* Ba3MgO4 (space group Pmmm), at 300 K: ML-r2SCAN κ_L (isotopically pure) 2.09 W m-1 K-1
* orthorhombic Mo2NbB (space group No. 59): ML-r2SCAN shear modulus μ 147 GPa
* 1L HfSe2 on a PtTe electrode: ML-r2SCAN+rVV10 unrelaxed separation energy per unit area 0.29 J m⁻²
* monolayer TiS3 on VS2: ML-r2SCAN+rVV10 with HSE06 band edges (remark: this method failed a lab check) n-type barrier height 0.80 eV
* largely disordered La–amorphous Al2O3 interface, with 4.5 O/nm² at the interface: ML-r2SCAN (remark: a learned potential made the glass; this method failed a lab check) Φ_m,eff 3.17 eV
* hexagonal gallium (space group No. 194), dilute W solute: ML-r2SCAN dissolution energy from the elemental solute 1.72 eV
* hexagonal BiGa5In5 (space group No. 187), (20-21) surface plane: ML-r2SCAN surface energy per unit area 0.40 J m⁻²
* tetragonal Al2BeSe4 (space group No. 111), calculated at 300 K: ML-r2SCAN+rVV10 κ_L (isotopically pure) 20.3 W m-1 K-1
* LaB6 contact on GaN(10-10): ML-r2SCAN with HSE06 band edges (remark: this method failed a lab check) n-type barrier height 0.83 eV
* monoclinic Ti2ScPr2K3O10 (space group No. 12): ML-r2SCAN+rVV10 (remark: 4f levels left out) estimated E_gap 3.02 eV
* tetragonal Al3ScN4 (space group No. 97): ML-r2SCAN estimated E_gap 2.84 eV
* cubic Zn2Ag (space group No. 227), (110) surface plane: ML-r2SCAN E_ads(H) from r2SCAN 0.03 eV
* In23.2P12O64.8 glass: ML-r2SCAN (remark: a learned potential made the glass) static k value 11.6
* orthorhombic C28H30Cl4O4 (space group No. 19): ML-r2SCAN+rVV10 electron effective mass m* 9.3 mₑ
* triclinic Al3Ga2Sb3Te3 (space group No. 1), diffusion of interstitial Al, ion charge: 2, path: the easiest: ML-HSE06 on a learned potential's paths activation energy for migration 0.68 eV
* Sc4TaS3 (space group I4/mmm), (105) surface: ML-r2SCAN work function φ 3.10 eV
* triclinic B9H12ClN (space group No. 2): ML-HSE06 estimated E_gap 5.50 eV
* monoclinic Nb7Cu3O19 (space group No. 5), Cu and Nb on each other's sites, charge: 0: ML-r2SCAN+U total energy change on exchanging the positions of two nearby atoms 1.32 eV
* Au(001) on top of TiO2-terminated SrTiO3(001): ML-r2SCAN+rVV10 (remark: this method failed a lab check) work of separation W_sep 0.93 J m⁻²
* tetragonal Pt3Pd9IrAg2Cu (space group No. 123), (103) surface plane: ML-r2SCAN work function φ 5.09 eV
* Tb2Te (space group I4/mmm), (001) surface: ML-r2SCAN+rVV10 work function φ 2.69 eV
* 4H-SiC/amorphous PrDyO3 interface: ML-r2SCAN with hybrid band edges (remark: a learned potential made the glass; this method failed a lab check; 4f levels left out) conduction band offset (barrier for electrons) -0.20 eV
* monoclinic Pt2Cs2Br3Cl3 (space group No. 14): ML-r2SCAN+U+rVV10 formation energy per atom -1.19 eV/atom
* trigonal Hf3C2 (space group No. 164): ML-r2SCAN+rVV10 plasma frequency ω_p 3.48 eV